Calculated results with some random noise added

m-zirconia, Hf–La defect pair (Hf_Zr–La_Zr)
functional: approximate HSE06
E_b for Hf_Zr[0] + La_Zr[-1] ⇌ (Hf_Zr-La_Zr)[-1] (> 0 is attractive): -0.19 eV

4H-silicon carbide, Al–Si defect pair (Al_Si–Si_C)
functional: approximate HSE06
remark: Al_Si–Si_C(+4) may not be converged
E_b for Al_Si[0] + Si_C[+1] + 3 h⁺ ⇌ (Al_Si-Si_C)[+4] (> 0 is attractive): 1.81 eV